Surrogate-model predictions

With ML-HSE, we obtain for In migration by the interstitial mechanism in TiO2 [I41/amd] (anatase, charge +1) a migration barrier of 0.86 eV.
With ML-predicted r²SCAN, we obtain for Y migration by the vacancy mechanism in BeO [P63mc] (wurtzite, on Be's site, paired with a vacancy of Be, charge -1) a migration barrier of 2.48 eV.
Calculations on C migration by the interstitial mechanism in In2O3 [Ia-3] (bixbyite, charge -2) with ML-r²SCAN yield a migration barrier of 2.04 eV.
With ML-r²SCAN, we obtain for Re$_{i}$ migration in diamond-cubic carbon (charge state +1) a migration barrier of 3.51 eV.
With ML-r²SCAN, we obtain for Sb$_{i}$ migration in zircon-type ZrSiO$_4$ (charge state +3) a migration barrier of 1.63 eV.
Calculations on Br migration by the interstitial mechanism in BN [F-43m] (zinc-blende, charge +1) with estimated r²SCAN yield a migration barrier of 2.85 eV.
Calculations on Si-vacancy-assisted migration of Si-site Co in diamond-cubic silicon (charge state -2) with surrogate r²SCAN yield a migration barrier of 1.32 eV.
Calculations on W$_{i}$ migration in ordered zincblende InGaAs$_2$ (charge state +3) with estimated HSE yield a migration barrier of 1.33 eV.
With ML-r²SCAN, we obtain for P-vacancy-assisted migration of P-site Ga in zincblende indium phosphide (charge state -1) a migration barrier of 2.23 eV.
Calculations on Zr$_{i}$ migration in zincblende gallium phosphide (charge state +2) with ML-r²SCAN yield a migration barrier of 1.7 eV.
Calculations on Ge-vacancy-assisted migration of Ge-site Mo in diamond-cubic germanium (charge state +1) with ML-predicted r²SCAN yield a migration barrier of 1.48 eV.
Calculations on C-vacancy-assisted migration of C-site Mo in rocksalt tantalum carbide with ML-r²SCAN yield a migration barrier of 4.2 eV.
Calculations on Be$_{i}$ migration in cuprite copper(I) oxide (charge state 0) with estimated r²SCAN yield a migration barrier of 0.59 eV.
With estimated r²SCAN, we obtain for As migration by the interstitial mechanism in Ga2O3 [C2/m] (β-phase, charge +1) a migration barrier of 0.54 eV.
With ML-predicted r²SCAN, we obtain for Ti-vacancy-assisted migration of Ti-site Mg in C54 titanium disilicide a migration barrier of 4.17 eV.
With ML-predicted r²SCAN, we obtain for Sn migration by the interstitial mechanism in Sc2O3 [Ia-3] (bixbyite, charge +2) a migration barrier of 1.65 eV.